Within ML-r2SCAN+rVV10, HfSiO4 (100) on a ZnSe (110) substrate (remark: this method failed a lab check) is found to have a work of interfacial separation of 0.70 J m⁻².
Cr2AlC (0001) on a MnF2 (110) substrate, coincidence cell 2 was studied in ML-r2SCAN+rVV10 (remark: this method failed a lab check), where its work of interfacial separation equals 1.53 J m⁻².
NaBr (100) on an As2Te3 (100) substrate was studied in ML-r2SCAN+rVV10 (remark: this method failed a lab check), where its work of interfacial separation equals 0.19 J m⁻².
BaSrTi2O6 (100) [perovskite (110)] on a CeO2 (110) substrate was studied in ML-r2SCAN+rVV10 (remark: this method failed a lab check), where its work of interfacial separation equals 1.25 J m⁻².